Estimates, from a fitted model

# ML-estimated enthalpy of formation from the elements [eV per atom]; ML-estimated fusion temperature [K]; ML-estimated thermal conductivity [W/(m K)]; ML-estimated CTE [ppm/K]; ML-estimated Young modulus [GPa]
TmO2 | -3.43, 2390, 5.2, 9.8, 200
Pd2In | -0.58, 1469, 38.6, 14.9, 120
Ca3Sc2Ni2Bi9P2 | -0.60, 1013, 9.2, 16.6, 56
SnCl4 | -1.07, 290, 1.25, 28.6, 12
AlMg2 | -0.05, 857, 63, 22.8, 60
Ho6SO12 | -3.54, 2233, 2.65, 9.9, 170
Yb2TaSbSeO6 | -2.78, 1740, 2.06, 9.1, 140
Cs2TiTlI2Cl7 | -1.59, 597, 0.337, 32.9, 16
TiMn2Ge | -0.46, 1625, 10.0, 14.1, 200
K3LuCl2O8 | -1.46, 910, 1.15, 38.6, 37
YbAl | -0.41, 1253, 20.7, 18.7, 79
Tm3Zn4 | -0.44, 1262, 17.8, 14.7, 100
TbIO | -3.00, 1738, 2.86, 17.4, 58
La2O2Mn2 | -2.08, 1869, 4.30, 11.3, 120
Li6As8O17 | -1.74, 761, 2.64, 24.3, 41
KAlH2TeO5 | -1.88, 920, 1.62, 19.3, 67
GaH3 | 0.17, 233, 6.0, 27.1, 19
Er6V23 (space group Fm-3m, #225) | 0.02, 1570, 9.6, 8.4, 80
SmTiBiO5 | -2.85, 1658, 1.29, 8.6, 150
Na2HfO3 (space group C2/c, #15) | -2.91, 1894, 3.93, 16.9, 140
Rb2ZnSeCl8 | -1.32, 633, 0.55, 36.7, 18
K5BiS3I2 | -1.23, 971, 0.54, 31.9, 22
La2Ir2O7 | -2.30, 1832, 3.16, 8.4, 180
V6Ni7Al16 | -0.45, 1507, 12.2, 12.3, 210
HfCu | -0.19, 1423, 29.3, 10.3, 130
Cs5Ga3F14 | -3.07, 876, 1.34, 28.2, 29
Cu2Ir | 0.05, 1507, 71, 11.3, 220
TeGa3 | -0.22, 681, 18.3, 16.4, 58
Y3CBr5 | -1.84, 1223, 1.37, 19.0, 36
Pd5Ge3 | -0.54, 1272, 15.7, 15.4, 120
I3N | 0.35, 306, 1.11, 40.2, 14
RbIF2 | -1.95, 574, 0.96, 40.3, 21